{"formula": "Mg3MnSe4", "sg": "No. 13", "xc": "ML-r2SCAN+rVV10", "average linear thermal expansion coefficient at 300 K [ppm/K]": 15.2}
{"formula": "In16BiGa15", "sg": "I-43m", "xc": "ML-r2SCAN+rVV10, quasi-harmonic to first order", "direction-averaged linear expansion coefficient αL(300 K) computed with the r2SCAN functional [ppm/K]": 17.7}
{"formula": "BaMn2O3", "sg": "No. 36", "xc": "ML-r2SCAN, quasi-harmonic to first order", "direction-averaged linear expansion coefficient αL(300 K) computed with the r2SCAN functional [ppm/K]": 8.4}
{"formula": "ThU7InAg7S24", "sg": "Cmmm", "xc": "ML-r2SCAN+rVV10", "average linear thermal expansion coefficient at 300 K [ppm/K]": 9.7}
{"formula": "RuTeSe", "sg": "P213", "xc": "ML-r2SCAN+rVV10, quasi-harmonic to first order", "direction-averaged linear expansion coefficient αL(300 K) computed with the r2SCAN functional [ppm/K]": 7.4}
{"formula": "Ba5Au2Sn", "sg": "No. 140", "xc": "ML-r2SCAN, quasi-harmonic to first order", "direction-averaged linear expansion coefficient αL(300 K) computed with the r2SCAN functional [ppm/K]": 19.7}
{"formula": "InHfO3F", "sg": "No. 4", "xc": "ML-r2SCAN, quasi-harmonic to first order", "direction-averaged linear expansion coefficient αL(300 K) computed with the r2SCAN functional [ppm/K]": 5.7}
{"formula": "SrTi4(PO4)6", "sg": "Cc", "xc": "ML-r2SCAN meta-GGA", "average linear thermal expansion coefficient at 300 K [ppm/K]": 4.3}
{"formula": "ScAl3N4", "sg": "No. 31", "xc": "ML-r2SCAN, quasi-harmonic to first order", "direction-averaged linear expansion coefficient αL(300 K) computed with the r2SCAN functional [ppm/K]": 3.3}
{"formula": "Mg3Sc3N5", "sg": "No. 164", "xc": "ML-r2SCAN, quasi-harmonic to first order", "direction-averaged linear expansion coefficient αL(300 K) computed with the r2SCAN functional [ppm/K]": 9.8}
{"formula": "Nb3V2Fe3Pt9Rh3", "sg": "No. 63", "xc": "ML-r2SCAN, quasi-harmonic to first order", "direction-averaged linear expansion coefficient αL(300 K) computed with the r2SCAN functional [ppm/K]": 8.7}
{"formula": "MgGa2S4", "sg": "I-4", "xc": "ML-r2SCAN, quasi-harmonic to first order", "direction-averaged linear expansion coefficient αL(300 K) computed with the r2SCAN functional [ppm/K]": 7.2}
{"formula": "Ca4PdAu", "sg": "P4/mmm", "xc": "ML-r2SCAN, quasi-harmonic to first order", "direction-averaged linear expansion coefficient αL(300 K) computed with the r2SCAN functional [ppm/K]": 16.6}
{"formula": "HfPbS4", "sg": "I4mm", "xc": "ML-r2SCAN+rVV10", "average linear thermal expansion coefficient at 300 K [ppm/K]": 11.2}
{"formula": "GaTlO3", "sg": "R-3", "xc": "ML-r2SCAN+rVV10, quasi-harmonic to first order", "direction-averaged linear expansion coefficient αL(300 K) computed with the r2SCAN functional [ppm/K]": 8.3}
{"formula": "MgBe3Se4", "sg": "I-42m", "xc": "ML-r2SCAN meta-GGA", "average linear thermal expansion coefficient at 300 K [ppm/K]": 7.5}